compound, symmetry, system, functional, result
AuFeO4, I4_1md, T/K = 300, ML-r²SCAN+U, tunnelling percent of conductivity 2
SiYZn2, P6_3/mmc, -, ML-r²SCAN+rVV10, volume 18 Å³ per atom
BaInLa2Mg, I-4m2, -, ML-r²SCAN, least unscreened plasma energy over polarisations 1.8 eV
TaFe4Ge4, I4/m, -, ML-r²SCAN, hydrostatic bulk modulus 100 GPa